1. La2Se3 (space group Fddd), (010) surface: ML-RPBE adsorption energy of H by RPBE 0.97 eV
2. (023) KTi5TlV5Se16 surface (space group No. 64): an ML model of the study of adsorption in HSE06+D4 (starting from r2SCAN's structures) adsorption energy of N by HSE06+D4 -0.05 eV
3. (101) Sr2Zn3Ge5 surface (space group No. 72): ML-RPBE adsorption energy of N by RPBE 0.52 eV
4. (100) TiCrO3 surface (space group No. 122): ML-r²SCAN adsorption energy of H by r2SCAN -0.14 eV